Estimates, from a fitted model

For each compound: ML-estimated hardness [GPa]; ML-estimated elastic modulus [GPa]
Sm3Tm 0.63 52
Pr2Sn2S7 3.0 79
Ti0.93W0.07C 31 473
SmBrOs 3.5 62
Rb0.5In0.5SiTe3 1.7 25.0
TlHO2 2.8 71
PrB2Pd2C (space group No. 139) 9 175
TbK3H6 1.7 36.9
Sr0.0808Ca0.9292AgAs 2.5 93
TcTe (space group No. 221) 2.4 95
Lu2O6S 5.0 134
ErSiPd 6.5 155
Os0.76Rh0.24 5.6 563
GeLaP 5.1 110
MgY2S4 3.2 65
La7Si2Te2 2.9 69
V2S 6.6 215
Al0.04Mn0.96 6.4 187
SiPtW 10 267
Ti1.08Nb0.9Cr3.417Mn0.603 (space group No. 227) 9 221
Bi0.08In1.92S3 2.3 56
BCrMoTiW (space group No. 229) 15 354
ErCrCoNi 4.5 124
P3Si2 9 133
Cu0.75Ni0.25SbS2 2.6 68
Mg2Pb11 0.44 30.8
ZnCrFeCoNi 2.6 180
Mg3Mo2Ge18 4.9 137
BaTbCuSe3 2.2 67
B3Mo7 21 410
Ta0.4V0.6C 32 492
ZnPb3O4 2.7 51